Machine-learning estimates, not calculations

{"formula": "4H-SiC", "sg": "P63mc", "case": "first-neighbour pair formed by substitutional S on the Si site and one B atom in place of a host Si atom", "xc": "ML-HSE06", "binding energy with the Fermi level at mid-gap [eV]": 1.12}
{"formula": "polar orthorhombic HfO2", "case": "first-neighbour pair formed by W substituting for Hf and P at a site normally held by O", "xc": "ML-HSE06", "complex binding energy, P_O(-1) + W_Hf(-4) → P_O–W_Hf(-5) [eV]": 0.21}